{"formula": "Ag(111) on YAlO3(001) (orthorhombic perovskite structure)", "xc": "ML-r2SCAN+rVV10 with HSE06 band edges", "n-type Schottky barrier [eV]": 3.61}
{"formula": "Tl(0001) on top of Zr-ended SrZrO3(101) (orthorhombic perovskite type)", "xc": "ML-r2SCAN+rVV10 with HSE06 band edges", "n-type Schottky barrier [eV]": 1.77}
{"formula": "Rh(001) on top of CaTiO3(001) (orthorhombic perovskite type)", "xc": "ML-r2SCAN+rVV10 with HSE06 band edges", "n-type Schottky barrier [eV]": 0.55}
{"formula": "Mg(0001) on top of GaPO4(01−12) (berlinite type)", "xc": "ML-r2SCAN+rVV10 with HSE06 band edges", "n-type Schottky barrier [eV]": 1.78}
{"formula": "Pt(001) on MgCO3(10−14) (calcite structure)", "xc": "ML-r2SCAN+rVV10 with HSE06 band edges", "n-type Schottky barrier [eV]": 3.58}
{"formula": "CuAu(101) on top of Zr-ended CaZrO3(010) (orthorhombic perovskite type)", "xc": "ML-r2SCAN+rVV10 with HSE06 band edges", "n-type Schottky barrier [eV]": 2.53}
{"formula": "Cu(001) on top of ZrO2(−111) (baddeleyite structure)", "xc": "ML-r2SCAN+rVV10 with HSE06 band edges", "n-type Schottky barrier [eV]": 1.43}
{"formula": "Pt3Sn(111) on NaCl(110) (rock salt structure)", "xc": "ML-r2SCAN+rVV10 with HSE06 band edges", "n-type Schottky barrier [eV]": 3.39}
{"formula": "Cu3Au(111) on KBr(001) (rock salt structure)", "xc": "ML-r2SCAN+rVV10 with HSE06 band edges", "n-type Schottky barrier [eV]": 2.59}
{"formula": "Ga(010) on top of LiF(001) (rock salt type)", "xc": "ML-r2SCAN+rVV10 with HSE06 band edges", "n-type Schottky barrier [eV]": 6.44}
{"formula": "Cu(111) on B2O3(01−11) (trigonal boria structure)", "xc": "ML-r2SCAN+rVV10 with HSE06 band edges", "n-type Schottky barrier [eV]": 3.23}
{"formula": "Ta(110) on In2O3(110) (bixbyite structure)", "xc": "ML-r2SCAN+rVV10 with HSE06 band edges", "n-type Schottky barrier [eV]": -0.61}
{"formula": "Ru(0001) on Ga2O3(0001) (corundum structure)", "xc": "ML-r2SCAN+rVV10 with HSE06 band edges", "n-type Schottky barrier [eV]": 1.79}
{"formula": "Pt(111) on top of Y2Si2O7(110) (thortveitite type)", "xc": "ML-r2SCAN+rVV10 with HSE06 band edges", "n-type Schottky barrier [eV]": 3.32}
{"formula": "Pt3Sn(111) on top of SrF2(110) (fluorite type)", "xc": "ML-r2SCAN+rVV10 with HSE06 band edges", "n-type Schottky barrier [eV]": 4.53}
{"formula": "Ir(001) on top of La-ended La2SiO5(010) (X1 oxyorthosilicate type)", "xc": "ML-r2SCAN+rVV10 with HSE06 band edges", "n-type Schottky barrier [eV]": 3.08}
{"formula": "Ir(001) on top of LiCl(001) (rock salt type)", "xc": "ML-r2SCAN+rVV10 with HSE06 band edges", "n-type Schottky barrier [eV]": 4.23}
{"formula": "Pb(001) on top of Si-ended La2SiO5(010) (X1 oxyorthosilicate type)", "xc": "ML-r2SCAN+rVV10 with HSE06 band edges", "n-type Schottky barrier [eV]": 2.26}
{"formula": "Ir(001) on Sn-ended CaSnO3(010) (orthorhombic perovskite structure)", "xc": "ML-r2SCAN+rVV10 with HSE06 band edges", "n-type Schottky barrier [eV]": 1.78}
{"formula": "Cd(0001) on top of YVO4(100) (zircon type)", "xc": "ML-r2SCAN+rVV10 with HSE06 band edges", "n-type Schottky barrier [eV]": 0.25}
{"formula": "Pd(111) on top of AlN(11−20) (wurtzite type)", "xc": "ML-r2SCAN+rVV10 with HSE06 band edges", "n-type Schottky barrier [eV]": 3.43}
{"formula": "W(110) on CaWO4(112) (scheelite structure)", "xc": "ML-r2SCAN+rVV10 with HSE06 band edges", "n-type Schottky barrier [eV]": 1.26}
{"formula": "AgMg(110) on top of BaO-ended BaZrO3(001) (cubic perovskite type)", "xc": "ML-r2SCAN+rVV10 with HSE06 band edges", "n-type Schottky barrier [eV]": 1.34}
{"formula": "CuZn(110) on SnO2(110) (rutile structure)", "xc": "ML-r2SCAN+rVV10 with HSE06 band edges", "n-type Schottky barrier [eV]": -0.21}
{"formula": "In(101) on top of LaScO3(100) (orthorhombic perovskite type)", "xc": "ML-r2SCAN+rVV10 with HSE06 band edges", "n-type Schottky barrier [eV]": 2.09}
{"formula": "Ir(001) on top of ZnF2(100) (rutile type)", "xc": "ML-r2SCAN+rVV10 with HSE06 band edges", "n-type Schottky barrier [eV]": 2.39}
{"formula": "TiAl(101) on top of BaWO4(001) (scheelite type)", "xc": "ML-r2SCAN+rVV10 with HSE06 band edges", "n-type Schottky barrier [eV]": 1.36}
{"formula": "Ag(111) on top of Ga2O3(11−20) (corundum structure)", "xc": "ML-r2SCAN+rVV10 with HSE06 band edges", "n-type Schottky barrier [eV]": 0.59}
{"formula": "Pt3Sn(111) on top of LiNbO3(11−20) (lithium niobate type)", "xc": "ML-r2SCAN+rVV10 with HSE06 band edges", "n-type Schottky barrier [eV]": 1.22}
{"formula": "Zn(0001) on top of SiO2(111) (α-cristobalite structure)", "xc": "ML-r2SCAN+rVV10 with HSE06 band edges", "n-type Schottky barrier [eV]": 4.68}
{"formula": "Sb(0001) on top of MgWO4(−111) (wolframite type)", "xc": "ML-r2SCAN+rVV10 with HSE06 band edges", "n-type Schottky barrier [eV]": 0.68}
{"formula": "Be(0001) on top of TiO2(101) (rutile structure)", "xc": "ML-r2SCAN+rVV10 with HSE06 band edges", "n-type Schottky barrier [eV]": 0.42}